# Output of a DFT surrogate for possibly hypothetical materials (not simulated directly)

C22H24P2PbO8 (P-1) by ML-r2SCAN+rVV10 → hole effective mass 8.7 m0